Approximate values from a learned model (not calculations):

crystal	space group	functional	interband contribution to ε2 at 1 eV
Ti₆V₉BRh₅	P4/nmm, No. 129	ML-r2SCAN	52.2